Eu on 6H-SiC(000-1); ML-r2SCAN; areal energy density of the interface 1.04 J m-2
interface between PdSn and AlGaN₂(0001); ML-r2SCAN; areal energy density of the interface 1.70 J m-2
interface between YIr and GaN(101̄0); ML-r2SCAN; areal energy density of the interface 0.23 J m-2
interface between Os and CdSe(0001); ML-r2SCAN; areal energy density of the interface 1.94 J m-2
interface between CaGe and 4H-SiC(0001̄); ML-r2SCAN; areal energy density of the interface 1.77 J m-2
InBi on GaN(000-1); ML-r2SCAN; areal energy density of the interface 1.38 J m-2
interface between HfCo and 3C-SiC(001); ML-r2SCAN; areal energy density of the interface 1.70 J m-2
interface between Ti₂Ga and Si(110); ML-r2SCAN; areal energy density of the interface 0.24 J m-2
interface between YPt₂ and SiGe(110); ML-r2SCAN; areal energy density of the interface 0.12 J m-2
Nb3Sn on GaAs(110); ML-r2SCAN; areal energy density of the interface 0.64 J m-2
interface between TaGe₂ and β-Ga₂O₃(100); ML-r2SCAN; areal energy density of the interface 1.56 J m-2
HfAl3 on GaN(0001); ML-r2SCAN; areal energy density of the interface -0.50 J m-2